# Surrogate-model predictions for possibly hypothetical materials

A substitutional fluorine impurity at the oxygen site in scandium niobate (ScNbO4) (P2/c, No. 13) was studied in ML-r²SCAN with HSE06 band edges (remark: further charges may be stable), where its (+1/0) CTL above the VBM equals 4.20 eV.